Estimates, from a fitted model

For each compound: ML-estimated Poisson's ratio; ML-estimated elastic modulus [GPa]; ML-estimated θ_D [kelvin]
Ti3Si0.2Ge0.8C2 | 0.20 320 730
ErAl2Si2 | 0.28 110 380
TiN0.0588C0.9212 | 0.18 470 940
MnGa2Fe2Pd | 0.32 140 330
Cu1.92O0.96N0.1176Nb0.0024 | 0.43 32 200
Ta6Ti4H9C7N7 | 0.26 270 480
Hf3AlCuC | 0.24 220 340
Ge0.08CrB1.92 | 0.20 400 880
La2Sc2Si2N | 0.25 120 340
Gd3Nb0.75Ta0.25O7 | 0.27 180 420
C3Sb | 0.26 90 320
EuYb2 | 0.20 23 120
Gd0.7Nd0.3N | 0.23 220 420
Nb0.94Lu0.06 [Im-3m] | 0.39 90 260
F2 | 0.27 9 160
Li2Ga2SnS5 | 0.26 56 290
ZnTe0.9O0.1 | 0.30 63 230
Ti2W8C9N | 0.22 562 630
OCsV [Im-3m] | 0.28 50 220
Li14V2(N2Se)3 | 0.23 100 490
Si0.08Al0.72Co6.32W0.88 | 0.29 270 450
CSnNi2 | 0.33 160 340
PdV2 | 0.34 180 370
V2Nb2B2NiPt4 | 0.31 280 350